YRh6Si4 (space group P-6m2), (30-31) face by ML-r2SCAN meta-GGA => specific surface energy 2.11 J m-2
AgMg(110)/lanthanum indate (001) by ML-r²SCAN+rVV10 with HSE06 band edges => Schottky barrier to the conduction band 1.14 eV
amorphous Si₀.₅₈Lu₀.₄₂OxNy (N/(N+O) = 0.06) by ML-r2SCAN meta-GGA (remark: a learned potential made the glass) => static dielectric constant 8.6
C13H16O2 (space group P-1), (010) face, from the bulk band edges by ML-HSE06 hybrid DFT => valence band maximum below the vacuum level 5.62 eV
AgMg2AlSe4 (space group I-42m), N on Se's site by ML-DD-RSH-CAM (remark: further charges may be stable) => (0/-1) defect level above the top of the valence band 1.05 eV
non-crystalline Se64Te19Ge17 by ML-r²SCAN+D3 (remark: a learned potential made the glass) => formation energy E_f -0.05 eV/atom
K3CaY3Te7 (space group R3m) by ML-r2SCAN meta-GGA => optical dielectric constant calculated with r2SCAN 5.94
non-crystalline Te60Al29Sb6S5 by ML-r²SCAN+rVV10 (remark: a learned potential made the glass) => tensile modulus 25.1 GPa
Al0.75Ga0.25Sb/InAs0.125P0.875 on Zn0.25Cd0.75Se(001) by ML-HSE06 with spin–orbit coupling (remark: this method failed a lab check) => conduction-band offset (InAs0.125P0.875 minus Al0.75Ga0.25Sb) -0.81 eV
NaS (space group R-3m), (0001) surface by ML-r2SCAN meta-GGA => specific surface energy 0.34 J m-2
RbMg9Cd3AgPdS14 (space group P2_1/m) by ML-r²SCAN+rVV10 => rigidity modulus 29.1 GPa
Li2RhP (space group F-43m) by ML-r2SCAN meta-GGA => room-temperature resistivity 29.3 uOhm cm
TlScHf2S6 (space group P-31m), neutral S vacancy, S-rich by ML-r2SCAN meta-GGA => defect formation energy 4.25 eV
Rb2Se (space group Fm-3m), V_Se, at the chemical potential limit most favorable to the defect by ML-r²SCAN+rVV10 with HSE06 band edges (remark: further charges may be stable) => formation energy for EF in the middle of the band gap -0.24 eV
Mg4Cd11SnTe16 (space group I-42m) by ML-HSEsol => predicted bandgap energy 1.02 eV
V2SnSb2PbO12 (space group C2/c) by ML-r2SCAN meta-GGA => me* 3.0 m0
MoBi2O6 (space group P-1) by ML-r²SCAN+rVV10 => rigidity modulus 40.9 GPa
P63/mmc AuSn(10-11) on I-43d Bi4Si3O12(110) by ML-r²SCAN+rVV10 (remark: this method failed a lab check) => work of separation W_sep 0.68 J m-2
non-crystalline ZrO2-Ta2O5-SiO2 (molar ratio 50.3:19.8:29.9) by ML-r²SCAN with HSE06's shift (remark: a learned potential made the glass; this method failed a lab check) => predicted optical band gap (Tauc) 5.02 eV
ScPd4P2 (space group P42/mnm), (111) surface by ML-r2SCAN meta-GGA => specific surface energy 1.30 J m-2
Sc5C3N (space group P6_3mc) by ML-r2SCAN meta-GGA => mean linear CTE at 300 K 7.7 ×10⁻⁶ K⁻¹
Li2SrF4 (space group I-4) by ML-HSE06 hybrid DFT => predicted bandgap energy 9.53 eV
Zn2BeS3 (space group Cmc2_1) by ML-HSE06 hybrid DFT => predicted bandgap energy 4.30 eV
LaAl0.25Lu0.75O3/KNb0.5Sb0.5O3 on LaInO3(001) by an ML model of a dielectric-dependent hybrid with spin–orbit coupling (remark: this method failed a lab check) => valence-band offset (LaAl0.25Lu0.75O3 minus KNb0.5Sb0.5O3) 0.46 eV
non-crystalline Se61Al27La12 by ML-r²SCAN with HSE06's shift (remark: a learned potential made the glass; this method failed a lab check) => predicted optical band gap (Tauc) 2.82 eV
AgNb3O8 (space group Cmcm), Ag_i by ML-HSE06 hybrid DFT (remark: further charges may be stable) => (+1/0) defect level above the top of the valence band 2.96 eV
orthorhombic scandium digermanide (010) deposited on γ-Bi2MoO6(110) by ML-r²SCAN+rVV10 (remark: this method failed a lab check) => work of separation W_sep 1.85 J m-2
MgSi2B12 (space group Cm), interstitial Si by ML-HSE06 hybrid DFT (remark: further charges may be stable) => (+1/0) defect level above the top of the valence band 1.69 eV
IrZnTl2 (space group P4_2/mnm) by ML-r2SCAN meta-GGA => free-carrier plasma frequency 3.10 eV
RhSn2–zinc sulfide (001) interface by ML-r2SCAN meta-GGA => specific interface energy γi 1.01 J m-2
non-crystalline Ge45Si25Te14Se10Sb6 by ML-r²SCAN+D3 (remark: a learned potential made the glass) => formation energy E_f -0.02 eV/atom
KLiLu2O4 (space group R3m) by ML-HSE06 hybrid DFT => total (electronic + ionic) dielectric constant 14.8